* GaIn4Mg2PC10N12 [Pmn21, no. 31], C_i defect: ML-HSE06 (remark: further charges may be stable) transition level above valence band (+1/0) 0.86 eV